Estimated by a model fitted to DFT

Q: What does ML-estimated HSE06 give for B substituting for Si paired with Re in place of one Ge atom in SiGe, ordered as zinc blende (the real alloy is random)?
A: The stabilization energy of the pair in B_Si(-1) + Re_Ge(+1) → B_Si–Re_Ge(0) is 0.54 eV.

Q: What does surrogate HSE06 give for a single N atom replacing As and substitutional Y on the Ga site side by side in zinc-blende GaAs [F-43m]?
A: The fixed-charge binding energy (q = 0) is 0.69 eV.

Task: estimate the ML-HSE06 result for Hf on Zr's site next to Mn on Zr's site in monoclinic ZrO2 [P21/c] (remark: shallow levels aren't counted).
Answer: position of the -1/-2 level above the VBM 2.85 eV

Task: estimate the ML-HSE06 result for a complex of the C_O substitutional defect and the Zr_Al substitutional defect at nearest-neighbour separation in θ-Al2O3.
Answer: binding energy (positive if they attract) (C_O(-2) + Zr_Al(+1) → C_O–Zr_Al(-1)) 2.17 eV

Task: estimate the surrogate HSE06 result for a N interstitial beside a V_P vacancy in zinc-blende InP (remark: shallow levels aren't counted).
Answer: location of ε(+2/+1) above the valence band edge 0.4 eV

Q: What does ML-predicted HSE06 give for Cl substituting for O paired with a Cl interstitial in litharge-type SnO?
A: The binding energy when E_F lies at mid-gap is 0.25 eV.

Q: What does surrogate HSE06 give for the V_Hf-Co_i pair in polar orthorhombic HfO2 (remark: shallow levels aren't counted)?
A: The transition level above valence band (-1/-2) is 2.83 eV.

Task: estimate the surrogate HSE06 result for a complex of Li at a W site and Zn at a W site in 2H-WSe2 [P63/mmc] (remark: shallow levels aren't counted).
Answer: 0/-1 charge-state transition energy above the VBM 0.33 eV

Q: What does estimated HSE06 give for a Li_i interstitial beside interstitial hydrogen in silicon?
A: The defect-pair binding energy for H_i(+1) + Li_i(+1) → H_i–Li_i(+2) is -0.31 eV.

Q: What does ML-estimated HSE06 give for interstitial F next to interstitial Fe in cubic diamond (C)?
A: The complex binding energy, F_i(-1) + Fe_i(+1) → F_i–Fe_i(0) is 1.81 eV.

Q: What does estimated HSE06 give for F occupying one O site directly beside S occupying one O site in α-quartz SiO2 (remark: shallow levels aren't counted)?
A: The energy of the +1/-1 transition above the valence band top is 5.11 eV.

Q: What does ML-predicted HSE06 give for beryllium in place of one hafnium atom next to a V_Zr vacancy in HfZrO4 [Pc] (an ordered alloy) (remark: shallow levels aren't counted)?
A: The CBM-referenced depth of ε(-2/-3) is 3.58 eV.

Q: What does ML-predicted HSE06 give for a Hf_In substitution beside substitutional Be on the In sublattice in bixbyite In2O3 (remark: shallow levels aren't counted)?
A: The location of ε(+1/0) above the valence band edge is 0.82 eV.

Task: estimate the ML-estimated r2SCAN result for vanadium migration by the interstitial mechanism in SiC [P63mc] (4H, charge +1).
Answer: migration barrier 3.11 eV

Task: estimate the ML-HSE06 result for interstitial Fe next to an extra Li atom between lattice sites in alpha-Ge (remark: shallow levels aren't counted).
Answer: +2/+1 charge-state transition energy above the VBM 0.18 eV

Task: estimate the ML-predicted HSE06 result for tellurium in place of one oxygen atom next to an Y_Zn substitution in wurtzite ZnO [P63mc].
Answer: reaction energy gain for Te_O(0) + Y_Zn(+1) → Te_O–Y_Zn(+1) 0.03 eV

Q: What does estimated HSE06 give for B on Si's site next to Sc on Si's site in beta-Si3N4 [P63/m] (remark: shallow levels aren't counted)?
A: The (-1/-2) level measured from the valence band maximum is 1.82 eV.

Q: What does ML-predicted HSE06 give for interstitial C next to interstitial N in wurtzite GaN (remark: shallow levels aren't counted)?
A: The ε(+3/+2) above the valence band maximum is 0.11 eV.

Q: What does ML-predicted HSE06 give for the Co_i defect next to one Si atom in place of a host In atom in InGaZnO4 [P2/m] (an ordered alloy)?
A: The binding energy in the neutral charge state is 0.01 eV.

Task: estimate the ML-predicted HSE06 result for Al on Ga's site next to Na on Ga's site in β-Ga2O3.
Answer: binding energy (Fermi level at the host's own trapped hole's level) 0.15 eV

Q: What does ML-HSE06 give for Ta_La + V_La complex in the -3 charge state in La2O3 [P-3m1] (hexagonal)?
A: The hopping barrier for long-range diffusion is 1.88 eV.

Q: What does ML-HSE06 give for a nearest-neighbor pair of a Cl_i interstitial and Sr substituting for Ti in anatase TiO2 [I41/amd] (remark: shallow levels aren't counted)?
A: The transition level above valence band (+1/-1) is 1.34 eV.

Q: What does estimated HSE06 give for F at a site normally held by O with a single Ni interstitial as its nearest neighbour in rutile SnO2 (remark: shallow levels aren't counted)?
A: The position of the +2/+1 level above the VBM is 2 eV.

Task: estimate the surrogate r2SCAN result for the 0 state of the interstitial Ar atom in Cu2O [Pn-3m] (cuprite).
Answer: migration energy 0.56 eV

Task: estimate the estimated HSE06 result for the B_N-Mn_B complex in bulk hexagonal BN.
Answer: Fermi-level-dependent binding energy at mid-gap 2.74 eV

Q: What does ML-estimated r2SCAN give for Pt on interstitial sites in the +2 charge state in In0.5Ga0.5As, with In and Ga in alternate (001) planes (the real alloy is mostly random)?
A: The activation energy for migration is 0.75 eV.

Task: estimate the ML-HSE06 result for the Ca_Cd-Cu_i pair in zinc-blende CdTe [F-43m].
Answer: binding energy at E_F = the conduction band's bottom 0.12 eV

Task: estimate the surrogate HSE06 result for the Nb_Al-W_Al pair in wurtzite AlN [P63mc].
Answer: binding energy (positive if they attract) (Nb_Al(+1) + W_Al(+1) → Nb_Al–W_Al(+2)) 0.07 eV

Q: What does estimated HSE06 give for the first-neighbour pair formed by the Be_Si substitutional defect and the P_Si substitutional defect in hafnon, HfSiO4 (remark: shallow levels aren't counted)?
A: The transition level above valence band (+2/+1) is 0.3 eV.

Q: What does estimated r2SCAN give for I on interstitial sites, q = -1 in rhombohedral LaAlO3?
A: The migration enthalpy is 1.24 eV.